# Approximate values from a learned model (not first-principles results)

We ran ML-PBEsol+U on Sc2V4Si2O13 (space group #125) and found that its εs is 18.1.

When Li4Ca3Sn4Se4S8 (space group #13) is calculated with ML-r²SCAN and HSE06, the εs is 14.8.

We ran ML-r2SCAN meta-GGA on Sr4Li6CeSb5As (space group Amm2) and found that its εs is 18.4.

When CsYTe2 (space group R-3m) is calculated with ML-r²SCAN and r²SCAN+rVV10, the εs is 11.6.

We ran ML-r2SCAN meta-GGA on Zn3LuAlO6 (space group R3m) and found that its εs is 10.5.

When Na4MgZnSi2O8 (space group P-4) is calculated with ML-r²SCANh, the εs is 6.38.

When BaRuF5 (space group #19) is calculated with ML-r²SCAN+U and HSE06, the εs is 7.8.

We ran ML-r²SCAN and r²SCAN+rVV10 on RbBa4Bi3O (space group #140) and found that its εs is 15.4.

When EuY2F8 (space group #160) is calculated with ML-r2SCAN meta-GGA, the εs is 10.1.

We ran ML-r2SCAN meta-GGA on La5MnOs3O16 (space group #2) and found that its εs is 28.0.

When PrSn9GeBPb3O29 (space group #144) is calculated with ML-r²SCAN and HSE06, the εs is 15.9.

When Ga4GeSb2Se (space group #121) is calculated with ML-r²SCAN and r²SCAN+rVV10, the εs is 17.0.

When C10H10N4O (space group P-3) is calculated with ML-HSE06 hybrid DFT, the εs is 3.77.

We ran ML-PBEsol+U on C6H4BO2Cl (space group C2/c) and found that its εs is 3.76.

When GeRuO4 (space group #63) is calculated with ML-r²SCAN+U and HSE06, the εs is 12.6.

When Li2SrCa2Ge2Te4Se2 (space group R-3m) is calculated with ML-r²SCAN+rVV10, the εs is 51.6.

We ran ML-r2SCAN meta-GGA on AgBe3InS5 (space group #6) and found that its εs is 8.9.

When Be35Bi2Se7S31 (space group C2/m) is calculated with ML-r²SCAN and r²SCAN+rVV10, the εs is 10.7.

When delafossite AuAlO2 (space group #166) is calculated with ML-r2SCAN meta-GGA, the εs is 11.7.

We ran ML-r2SCAN meta-GGA on Na3SbS4 (space group P2/c) and found that its εs is 13.0.

We ran ML-r²SCAN+U on BaSO4 (barium sulfate) (space group #88) and found that its εs is 8.7.

When Tl4Ru2WBr2Cl14 (space group #2) is calculated with ML-r²SCAN+U and HSE06, the εs is 11.0.

When GdLuBiAlO6 (space group #4) is calculated with ML-HSE06 hybrid DFT, the εs is 33.8.

When Co(SeO4)F (space group P-1) is calculated with ML-r²SCAN+U and HSE06, the εs is 9.4.